Surrogate-model predictions

{"compound": "rutile GeO2", "system": "mobile interstitial Pd with charge +3", "method": "ML-HSE06", "migration barrier [eV]": 1.16}
{"compound": "baddeleyite (ZrO2)", "system": "first-neighbour pair formed by a vacancy on the Zr sublattice and I on the O sublattice", "method": "estimated HSE06", "remark": "shallow levels aren't counted", "location of ε(-1/-3) above the valence band edge [eV]": 2.44}
{"compound": "cubic InP", "space_group": "F-43m", "system": "Cl on P's site next to interstitial Ni", "method": "ML-HSE06", "binding energy (Fermi level at the conduction band's bottom) [eV]": 0.32}
{"compound": "α-quartz SiO2", "system": "complex of a Fe atom occupying a Si site and a H_i interstitial", "method": "ML-estimated HSE06", "binding energy (positive if they attract) (Fe_Si(-1) + H_i(+1) → Fe_Si–H_i(0)) [eV]": 1.74}
{"compound": "zinc-blende GaAs", "system": "complex of Li substituting for Ga and Se substituting for As", "method": "ML-predicted HSE06", "remark": "shallow levels aren't counted", "transition level above valence band (0/-1) [eV]": 0.04}
{"compound": "4H-SiC", "system": "W on the Si site paired with a C_i interstitial", "method": "surrogate HSE06", "E_B (neutral) [eV]": 2.53}
{"compound": "cubic BN", "system": "Zr on B's site next to interstitial F", "method": "ML-predicted HSE06", "remark": "shallow levels aren't counted", "thermodynamic +1/0 level above the valence band [eV]": 0.61}
{"compound": "polar orthorhombic HfO2", "system": "In_int(+3)", "method": "ML-predicted r2SCAN", "rate-limiting migration barrier [eV]": 2.09}
{"compound": "hafnon (HfSiO4)", "system": "K_Si-S_O complex", "method": "surrogate HSE06", "remark": "shallow levels aren't counted", "depth of the -1/-3 level below the CBM [eV]": 3.46}
{"compound": "SiGe, ordered as zinc blende (the real alloy is random)", "system": "substitutional selenium on the silicon sublattice beside antimony at a silicon site", "method": "ML-HSE06", "remark": "shallow levels aren't counted", "ε(+1/0) above the valence band maximum [eV]": 1.07}
{"compound": "cubic ZnTe", "system": "nearest-neighbor pair of a C_i interstitial and a Te vacancy", "method": "surrogate HSE06", "pair binding energy (v_Te(0) + C_i(-1) → v_Te–C_i(-1)) [eV]": 1.67}
{"compound": "Sc2O3", "space_group": "Ia-3", "system": "Mo migration by the interstitial mechanism, bixbyite, charge +6", "method": "ML-estimated HSE06", "diffusion barrier [eV]": 2.3}
{"compound": "cuprite Cu2O", "system": "nearest-neighbor pair of a vacant oxygen site and substitutional cadmium on the copper sublattice", "method": "surrogate HSE06", "binding energy (positive if they attract) (Cd_Cu(0) + v_O(0) → Cd_Cu–v_O(0)) [eV]": 0.58}
{"compound": "TiO2", "system": "Cr in interstitial configuration, q = +6, anatase", "method": "surrogate r2SCAN", "rate-limiting migration barrier [eV]": 1.92}
{"compound": "wurtzite AlN", "system": "nearest-neighbor pair of interstitial K and substitutional O on the N sublattice", "method": "estimated HSE06", "binding energy in the neutral charge state [eV]": 2.05}
{"compound": "bixbyite In2O3", "space_group": "Ia-3", "system": "complex of one Mg atom in place of a host In atom and a single Fe atom replacing In at nearest-neighbour separation", "method": "ML-HSE06", "energy released by the reaction Fe_In(0) + Mg_In(0) → Fe_In–Mg_In(0) [eV]": 0.44}
{"compound": "wurtzite gallium nitride", "space_group": "No. 186", "system": "Ti-for-Ga substitution adjacent to a vanadium interstitial defect", "method": "ML-estimated HSE06", "remark": "shallow levels aren't counted", "E(3+/2+) - E_VBM [eV]": 1.38}
{"compound": "beta-Si3N4", "space_group": "P63/m", "system": "B_Si-Li_i complex", "method": "surrogate HSE06", "remark": "shallow levels aren't counted", "position of the 0/-2 level above the VBM [eV]": 5.36}
{"compound": "Hf0.5Zr0.5O2 in hafnia's polar orthorhombic form, with Hf and Zr in alternate (001) planes", "system": "nearest-neighbor pair of lithium on the zirconium site and iron at a hafnium site", "method": "ML-HSE06", "stabilization energy of the pair in Fe_Hf(-2) + Li_Zr(-3) → Fe_Hf–Li_Zr(-5) [eV]": -0.71}
{"compound": "corundum (Al2O3)", "system": "first-neighbour pair formed by one H atom in an interstitial position and an extra Cu atom between lattice sites", "method": "estimated HSE06", "binding energy with the Fermi level at the valence band's top [eV]": -0.96}
{"compound": "GaSb", "system": "0 state of mobile interstitial P, zinc-blende", "method": "ML-predicted r2SCAN", "hopping barrier for long-range diffusion [eV]": 0.48}
{"compound": "ZrSiO4", "space_group": "I41/amd", "system": "interstitial N diffusion, zircon-type, charge +1", "method": "estimated r2SCAN", "migration enthalpy [eV]": 1.81}
{"compound": "TiSi2", "space_group": "Fddd", "system": "Se hopping via vacancies, C54, on Si's site, paired with a vacancy of Si", "method": "ML-estimated r2SCAN", "migration energy [eV]": 1.01}
{"compound": "MgO", "space_group": "Fm-3m", "system": "Sc_Mg-H_i pair", "method": "ML-estimated HSE06", "remark": "shallow levels aren't counted", "transition level below conduction band (+2/0) [eV]": 2.48}
{"compound": "diamond", "system": "W_C bound to a nearest-neighbour C vacancy, q = -2", "method": "ML-predicted HSE06", "migration enthalpy [eV]": 7.57}
{"compound": "ZnS", "space_group": "F-43m", "system": "interstitially diffusing Sb [0], zinc-blende", "method": "estimated r2SCAN", "hopping barrier for long-range diffusion [eV]": 0.68}
{"compound": "monoclinic Ga2O3", "system": "vanadium in an interstitial position adjacent to hydrogen in an interstitial position", "method": "estimated HSE", "complex binding energy (positive = bound) for H_i^{+1} + vanadium_i^{+2} -> (H_i–vanadium_i)^{+3} [eV]": -0.59}
{"compound": "Pt", "system": "K_Pt–V_Pt pair, fcc", "method": "ML-estimated r2SCAN", "activation energy for migration [eV]": 1.93}
{"compound": "silicon", "system": "interstitial Na next to interstitial Ni", "method": "estimated HSE06", "complex binding energy with E_F at the valence band's top [eV]": 0.06}
{"compound": "cubic Y2O3", "system": "yttrium vacancy next to an extra, interstitial chlorine atom", "method": "ML-estimated HSE06", "remark": "shallow levels aren't counted", "ε(+1/0) above the valence band maximum [eV]": 1.38}
{"compound": "zinc-blende ZnSe", "system": "+3 state of F(Se) diffusing via V(Se)", "method": "estimated HSE06", "rate-limiting migration barrier [eV]": 1.5}
{"compound": "bulk 2H-WSe2", "system": "Mg_W-Ta_W complex", "method": "estimated HSE06", "remark": "shallow levels aren't counted", "energy of the -1/-2 transition below the conduction band bottom [eV]": 0.55}